Rough figures, taken from calculations and perturbed at random

{"formula": "SiC", "sg": "P63mc", "case": "Sn_Si–V_Si pair in the 0 charge state, 4H, unpaired electrons: 2", "xc": "approximate r2SCAN", "hopping barrier for long-range diffusion (within the (0 0 1) plane) [eV]": 5.83}